Within ML-DD-RSH-CAM, Ga on Al's site in AlN (P63mc) (remark: further charges may be stable) is found to have a transition level above valence band (0/-1) of 6.3 eV.

Cs5KTi2O7 (C2/c) was studied in ML-r²SCAN, where its hole mass equals 13 m_e.

TiN(001) on ilmenite-structured ZnTiO3(0001) was studied in ML-r2SCAN+rVV10 with HSE06 band edges, where its electron barrier equals 0.8 eV.

ordered CaGe1.5Si0.5 (Imm2) was studied in ML-r2SCAN+rVV10, where its estimated band gap equals 0.0 eV.

the interface between Re3Al and amorphous SiO2 was studied in ML-r²SCAN (remark: a learned potential made the glass; this method failed a lab check), where its effective work function equals 4.1 eV.

Ca2AlB2ClO7 (P-1) was studied in ML-r²SCAN (remark: without LO-TO splitting), where its highest zone-center phonon equals 1398 cm-1.

BiAuOW (R-3m) was studied in ML-r²SCAN, where its estimated band gap equals 0.0 eV.

Within ML-HSE06, Ba8Ti3Zr5S24 (Pm-3m) is found to have an estimated band gap of 1.0 eV.

N on Se's site in Cu6Zn3Sn3Se4S8 (Cm) was studied in ML-DD-RSH-CAM (remark: further charges may be stable), where its transition level above valence band (0/-1) equals 0.7 eV.

a (201)-oriented Rb2Zn3Ag2PtS6 surface (C2/c) was studied in ML-r2SCAN+rVV10, where its ionization potential equals 4.3 eV.

K2Na3YS4 (Pnnm) was studied in ML-r²SCAN, where its hole mass equals 2.3 m_e.

Within ML-r2SCAN on a learned potential's paths, silver vacancy (V_Ag) diffusion in AgCuPtS2 (P2_1/m) (ion charge: 2, path: the easiest) is found to have a migration barrier of 0.4 eV.

Within ML-r²SCAN, AlNbO3 (Pca21) (at 300 K) is found to have an isotopically pure lattice thermal conductivity of 34 W/(m K).

a La3Sn7 contact to InGaAs2(110) was studied in ML-r²SCAN, where its interface energy equals 0.0 J/m².

tetragonal CuGaS2(110) on trigonal HfS2(0001) was studied in ML-r2SCAN+rVV10 (remark: this method failed a lab check), where its work of separation equals 0.2 J/m².

Within ML-r2SCAN+rVV10, bilayer CuSe2I (remark: this method failed a lab check) is found to have a work of separation of 0.28 J/m².

Within ML-r²SCAN, the (313) surface of InAlI3 (Cm) is found to have a surface energy of 0.1 J/m2.

Al_Be in Hg2BeTe3 (Cmc2_1) (in the growth environment that most promotes this defect) was studied in ML-r2SCAN+rVV10 with HSE06 band edges (remark: further charges may be stable), where its formation energy with Fermi level in mid gap equals 0.2 eV.

The (111) surface of V2Y (Fd-3m) was studied in ML-r2SCAN+rVV10, where its work function equals 2.9 eV.

Within ML-r²SCAN, Cd and Ge on each other's sites in CdGeN2 (I-42d) (charge: 0) is found to have an energy to exchange two nearby atoms of 4.1 eV.

amorphous Zr63Si37 oxide was studied in ML-r²SCAN (remark: a learned potential made the glass), where its static dielectric constant equals 14.

Within ML-r²SCAN, ZnAl2P2S (Pca2_1) is found to have a hole mass of 0.8 m_e.

the interface of InxAl1−xAs (x = 0.75) with In0.125Al0.3125Ga0.5625As0.8125P0.1875 on GaAs(001) was studied in ML-HSE06 with spin–orbit coupling (remark: this method failed a lab check), where its electron barrier from the first layer into the second equals 0.5 eV.

The (-112) surface of Fe8BiAs7O31 (P-1) was studied in ML-r2SCAN+U, where its surface energy equals 0.6 J/m2.